A (010) slab of Al$_{9}$P$_{13}$ (Amm2, #38) was studied in ML-r2SCAN+rVV10, where its valence band maximum below the vacuum level equals 5.22 eV.
Within ML-r2SCAN, a (101) slab of KCaVO$_{4}$ (Pnma, #62) is found to have a valence band maximum below the vacuum level of 5.40 eV.
Within ML-r2SCAN+rVV10, a (310) slab of Ag$_{2}$HgSnSe$_{4}$ (I-42m, #121) is found to have a valence band maximum below the vacuum level of 5.53 eV.
Within ML-r2SCAN, a (211) slab of MgSe (Fm-3m, #225) is found to have a valence band maximum below the vacuum level of 5.62 eV.
Within ML-r2SCAN, a (310) slab of NdTm$_{2}$O$_{4}$ (I4$_{1}$/a, #88) (remark: 4f levels left out) is found to have a valence band maximum below the vacuum level of 2.95 eV.
The (001) surface of Gd3HfO7 (P21/c) was studied in ML-r2SCAN+rVV10, where its valence band maximum below the vacuum level equals 5.47 eV.
Within ML-r2SCAN, a (10-1) slab of Na$_{3}$ZnAlSnO$_{6}$ (C2, #5) is found to have a valence band maximum below the vacuum level of 5.00 eV.
Within ML-r2SCAN, the (001) surface of AlO(OH) (Cm) is found to have a valence band maximum below the vacuum level of 5.85 eV.
A (-111) slab of MgCdSnSb$_{4}$ (P1, #1) was studied in ML-r2SCAN, where its valence band maximum below the vacuum level equals 4.69 eV.
A (100) slab of IrSbSe (P2$_{1}$3, #198) was studied in ML-r2SCAN+rVV10, where its valence band maximum below the vacuum level equals 5.09 eV.
A (20-1) slab of La$_{2}$SnO$_{5}$ (C2/c, #15) was studied in ML-r2SCAN, where its valence band maximum below the vacuum level equals 5.83 eV.
A (100) slab of Mg$_{2}$Ge$_{3}$Se$_{7}$S (P2$_{1}$3, #198) was studied in ML-r2SCAN+rVV10, where its valence band maximum below the vacuum level equals 5.95 eV.
Within ML-r2SCAN, a (0001) slab of Y$_{2}$Si$_{3}$O$_{9}$ (P6$_{3}$/mcm, #193) is found to have a valence band maximum below the vacuum level of 4.34 eV.
A (101) slab of LiCa$_{2}$ICl$_{4}$ (P-1, #2) was studied in ML-r2SCAN+rVV10, where its valence band maximum below the vacuum level equals 6.95 eV.
Within ML-r2SCAN, the (130) surface of K2Al2Zn2S7 (C2221) is found to have a valence band maximum below the vacuum level of 4.94 eV.
A (010) slab of Rb$_{2}$Li$_{2}$SnO$_{4}$ (P-1, #2) was studied in ML-r2SCAN, where its valence band maximum below the vacuum level equals 3.69 eV.